Values estimated by a neural network for possibly hypothetical materials.

[ML-r²SCAN] W(Ga) alloy at 550 K: grain boundary segregation free energy = -1.0 eV
[ML-r²SCAN] AgZrAuIn in Amm2: bulk modulus B = 118 GPa
[ML-r²SCAN] Na4ReN3 in Cc: elastic shear modulus = 21 GPa
[ML-r²SCAN+rVV10] two-layer InOBr (remark: this method failed a lab check): work of separation W_sep = 0.21 J/m^2
[ML-r²SCAN+rVV10] amorphous Y2O3-SiO2-HfO2-Lu2O3 (29.7 mol% HfO2, 20.9 mol% Y2O3 and 14.2 mol% Lu2O3, balance SiO2) (remark: a learned potential made the glass): gravimetric density = 6.3 g/cm^3
[ML-r²SCAN] crystalline CrMo/a-ZrO2 interface, with 2 O/nm² at the interface (remark: a learned potential made the glass; this method failed a lab check): effective work function (EWF) = 4.0 eV
[ML-r²SCAN+rVV10] Sn4TeSe3 in Pm: predicted band-gap energy = 0.6 eV
[ML-r²SCAN+rVV10] hexagonal MnTe(10-12) with a rhombohedral Ba2BiSbO6(10-11) overlayer (remark: this method failed a lab check): W_sep = 0.8 J/m^2
[ML-HSE06 + spin-orbit coupling] AlAs/ZnS0.4375Te0.5625 heterojunction, pseudomorphic on In0.125Ga0.875P(001) (remark: this method failed a lab check): valence-band offset (AlAs minus ZnS0.4375Te0.5625) = -0.2 eV
[ML-r²SCAN] NaW2O5(SbO4) in Cmcm: electron band mass = 0.8 m_e
[an ML model of the study of a defect (r²SCAN, against HSE06's band edges, with one trapped carrier's self-interaction removed)] Si3N4 in P31c, Sn on Si's site (remark: further charges may be stable): mid-gap defect formation energy in the most favourable chemical-potential limit = 2.8 eV
[an ML model of a dielectric-dependent hybrid + spin-orbit coupling] β-Al1.25Ga0.75O3/β-Al0.5Ga1.5O3 heterojunction, pseudomorphic on β-Al0.25In0.25Ga1.5O3(001) (remark: this method failed a lab check): valence-band offset (β-Al1.25Ga0.75O3 minus β-Al0.5Ga1.5O3) = -0.2 eV
[ML-HSE] NaSrAsO4 in P61: predicted band-gap energy = 5.7 eV
[ML-r²SCAN+rVV10] Rb2RuO2Br4 in I4/mmm: electron band mass = 2.0 m_e
[ML-r²SCAN] LaGeSi in P-43m, germanium–silicon anti-site defect pair, charge: 0: swap energy ΔE_swap for two nearby atoms = -0.1 eV
[ML-HSE] SrCd2O3 in P-3m1: predicted band-gap energy = 2.3 eV
[ML-r²SCAN+rVV10] tetragonal CuPN2(100) with a monoclinic MoTe2(001) overlayer, coincidence cell 2 (remark: this method failed a lab check): W_sep = 0.6 J/m^2
[ML-r²SCAN+rVV10] BaPdRhO6(10-11) slab in P312: surface formation energy = 0.9 J/m^2
[ML-r²SCAN] LuAuOS in Cmme: elastic shear modulus = 36 GPa
[ML-r²SCAN] Zn4SiN4 in Cm, (11-1) surface: surface formation energy = 1.3 J/m^2
[ML-r²SCAN] YTi4Rh5 in P4/mmm: bulk modulus B = 169 GPa
[an ML model of a dielectric-dependent hybrid + spin-orbit coupling] Sr0.5Pb0.5Zr0.75Ti0.25O3/K0.5Ag0.5NbO3 heterojunction, pseudomorphic on Sr0.5Pb0.5Zr0.75Ti0.25O3(001) (remark: this method failed a lab check): conduction-band offset (K0.5Ag0.5NbO3 minus Sr0.5Pb0.5Zr0.75Ti0.25O3) = -1.3 eV
[ML-r²SCAN with HSE06 band edges] Zr2Ga on Ga2AsP(110) (remark: this method failed a lab check): barrier height ΦBn = 0.9 eV
[ML-r²SCAN, quasi-harmonic to first order] Cs2Bi2O5 in Imma: direction-averaged linear expansion coefficient αL(300 K) computed with the r2SCAN functional = 16 10⁻⁶/K
[ML-HSE06 + spin-orbit coupling] In0.4375Al0.125Ga0.4375As/Al0.625Ga0.375As0.5625Sb0.4375 heterojunction, pseudomorphic on InP(001) (remark: this method failed a lab check): conduction-band offset (Al0.625Ga0.375As0.5625Sb0.4375 minus In0.4375Al0.125Ga0.4375As) = 0.8 eV
[ML-r²SCAN+rVV10] amorphous La2O3-Al2O3-SiO2 (20.6 mol% Al2O3 and 13.1 mol% SiO2, balance La2O3) (remark: a learned potential made the glass): Young's modulus = 84 GPa
[ML-r²SCAN+rVV10] Na3Ca2NpSb6 in C2/m: electron band mass = 1.1 m_e
[ML-r²SCAN] Ni(Ca) alloy at 400 K: grain boundary segregation free energy = -1.7 eV
[ML-r²SCAN] amorphous HfO2-GeO2-BaO-SiO2 (27 mol% GeO2, 16 mol% BaO and 4 mol% SiO2, balance HfO2) (remark: a learned potential made the glass): zero-frequency dielectric constant = 13
[ML-r²SCAN] Na2BiBSe4 in P-3m1 (remark: without LO-TO splitting): highest Γ-point phonon frequency = 738 cm⁻¹
[ML-r²SCAN] amorphous Si0.85Ba0.15O0.83N0.68 (remark: a learned potential made the glass): zero-frequency dielectric constant = 8
[ML-r²SCAN with HSE06 band edges] Cs2UO2(P2O7) in Pmmn, Cl_O, growth conditions most conducive to defect formation (remark: further charges may be stable): formation energy with the Fermi level at midgap = 0.7 eV